Surrogate-model predictions

ML-estimated HSE06 predicts that the 1NN complex of W on the Hf sublattice with W substituting for Hf in polar orthorhombic HfO2 has an energy lowering upon pairing, W_Hf(-1) + W_Hf(-1) → W_Hf–W_Hf(-2) of 0.36 eV. ML-HSE06 predicts that S at a C site beside substitutional N on the C sublattice in 3C-SiC [F-43m] has a binding energy (positive if they attract) (Fermi level at mid-gap) of -0.94 eV.